All values below are estimates from a machine-learned model of what the named method would give, not calculations or measurements. Some random noise has been added.

When Co at a site normally held by Si and an extra Au atom between lattice sites side by side in silicon is treated with surrogate HSE06, the pair binding strength (energy by which the neutral pair lies below its separate neutral constituents) is about 2.4 eV.
The surrogate HSE06 number for the neutral binding energy (referenced to the two isolated neutral defects, positive if pairing is favoured) of F at an interstitial site adjacent to one S atom in an interstitial position in zinc-blende InP is 0.75 eV.
Entry for substitutional B sitting between the NbCr2 film and the Si(001) surface (remark: an idealized interface): surrogate r2SCAN interface segregation energy (lowest-energy interface site minus semiconductor bulk site) = -1.1 eV.
The value we adopt for the surrogate HSE06 pair binding energy of N at a site normally held by Si paired with In substituting for Si at nearest-neighbour distance in silicon (remark: all defects neutral) is 2.2 eV.
Using surrogate HSE06, we find that the pair binding energy for interstitial C with interstitial C as its nearest neighbour in Ge (Fd-3m) (remark: all defects neutral) is about 2.74 eV.
The relaxed work of separation (impurity left on the energetically preferred surface) obtained with surrogate r2SCAN for the interface between Na(110) and TiO2-ended SrTiO3(001) (cubic perovskite structure) containing H at 4.1 atoms per nm² (remark: not checked against measurements) is 1.7 J/m2.
[surrogate r2SCAN+rVV10] The separation energy per unit area (after relaxation, impurity kept on the side that minimizes the energy) for an overlayer of Cd(0001) on B-ended Ta2B(001) (CuAl2 structure) with C impurities at 3.0e14 cm⁻² at the buried interface (remark: this method has passed no lab check, and failed one on pairs that react) is 1.77 J/m2.
The surrogate HSE06 number for the neutral-state binding energy of the Bi_Ga substitutional defect in the first coordination shell of the Sb-on-Ga substitution in zinc-blende GaAs is 0.61 eV.
Based on surrogate r2SCAN, the best-site segregation energy for the HfGe/Ge(110) heterointerface hosting Mg substituting for Ge (remark: an idealized interface) is estimated at -1.2 eV.
For Te on the Ge sublattice placed at the Gd3Si5 (AlB2 type with ordered vacancies)-on-Ge(111) interface (remark: an idealized interface), the best-site segregation energy expected from surrogate r2SCAN is -2.1 eV.
For the binding energy (neutral pair relative to its separate neutral parts, positive if bound) of a single Sc interstitial with Na substituting for Si as its nearest neighbour in HfSiO4, surrogate HSE06 yields about 10.14 eV.
The surrogate HSE06 data give the binding energy (drop in energy from two distant neutral defects to one neutral pair) for Sn substituting for Si and O at a site normally held by Si side by side in Si (Fd-3m) as 1.0 eV.
What does surrogate HSE06 give for the neutral-pair binding energy (positive when the pair is more stable than its separate neutral parts) of Mn at a site normally held by Si paired with a single Zr atom replacing Si at nearest-neighbour distance in silicon? 1.67 eV.
Within the surrogate HSE06 approximation, the neutral-pair binding energy for Se on the O sublattice and a single vanadium interstitial on neighbouring sites in rutile TiO2 takes the value 0.11 eV.
Checked the surrogate HSE06 complex binding energy (sum of the two neutral formation energies minus that of the neutral pair) for a defect pair in GaP with the Cu_i defect next to the Ru-on-Ga substitution and got about 0.6 eV.
